Nd2SbCuS5 shows an ML-estimated E_g^dir of around 2.10 electron-volts.

Ag3PS3 shows an ML-estimated E_g^dir of around 2.71 electron-volts.